Estimated by a model fitted to DFT

When a zinc atom occupying a silicon lattice site next to a sodium interstitial defect in alpha-quartz SiO2 (P3_221) is calculated with ML-estimated HSE06, the binding energy E_b (> 0 is attractive) for p-type limit, E_F = E_v is 0.12 eV. We ran estimated HSE06 on a copper atom occupying a zirconium lattice site next to a gallium atom occupying a zirconium lattice site in monoclinic ZrO2 and found that its binding energy E_b (> 0 is attractive) for E_F = E_v + E_g/2 is 0.1 eV. We ran ML-HSE06 on an arsenic atom occupying an indium lattice site next to a tin atom occupying an indium lattice site in InGaZnO4 (P2/m) (atomically ordered alloy) and found that its binding energy E_b (> 0 is attractive) for neutral defects is 0.04 eV. We ran ML-estimated HSE06 on an arsenic atom occupying an oxygen lattice site next to a zirconium atom occupying a hafnium lattice site in baddeleyite-type HfO2 and found that its binding energy E_b (> 0 is attractive) for Fermi level at the host's own trapped hole's level is 0.06 eV. We ran ML-predicted HSE06 on a calcium atom occupying a gallium lattice site next to a tellurium atom occupying an arsenic lattice site in zinc-blende GaAs and found that its binding energy E_b (> 0 is attractive) for (Ca_Ga-Te_As)⁰ formed from Ca_Ga¹⁻ + Te_As¹⁺ is 0.43 eV. When a boron atom occupying an aluminum lattice site next to a lanthanum atom occupying an aluminum lattice site in theta-Al2O3 is calculated with ML-predicted HSE06, the binding energy E_b (> 0 is attractive) for (B_Al-La_Al)¹⁺ formed from B_Al¹⁺ + La_Al⁰ is 0.95 eV. We ran ML-predicted HSE06 on C on In's site next to Mn on In's site in bixbyite In2O3 (Ia-3) and found that its binding energy E_b (> 0 is attractive) for (C_In-Mn_In)¹⁺ formed from C_In¹⁺ + Mn_In⁰ is 0.45 eV. When a boron atom occupying a carbon lattice site next to a potassium atom occupying a carbon lattice site in 4H-SiC is calculated with ML-HSE06, the binding energy E_b (> 0 is attractive) for (B_C-K_C)⁰ formed from B_C¹⁻ + K_C¹⁺ is 1.19 eV. We ran estimated HSE06 on an iron interstitial defect next to a hydrogen interstitial defect in 2H-WS2 and found that its binding energy E_b (> 0 is attractive) for (Fe_i-H_i)¹⁺ formed from Fe_i¹⁺ + H_i⁰ is 1.28 eV. We ran ML-HSE06 on an aluminum atom occupying a scandium lattice site next to a chromium interstitial defect in cubic Sc2O3 and found that its binding energy E_b (> 0 is attractive) for (Al_Sc-Cr_i)¹⁻ formed from Al_Sc⁰ + Cr_i¹⁻ is 0.71 eV. When a phosphorus atom occupying an oxygen lattice site next to a selenium atom occupying an oxygen lattice site in rutile GeO2 (P4_2/mnm) is calculated with ML-estimated HSE06, the binding energy E_b (> 0 is attractive) for (P_O-Se_O)⁵⁺ formed from P_O⁵⁺ + Se_O⁰ is 1.28 eV. When beryllium on a lattice site next to indium on a lattice site in diamond-cubic Ge is calculated with ML-estimated HSE06, the binding energy E_b (> 0 is attractive) for (Be_Ge-In_Ge)¹⁻ formed from Be_Ge²⁻ + In_Ge¹⁻ + 2 h⁺ is 0.03 eV.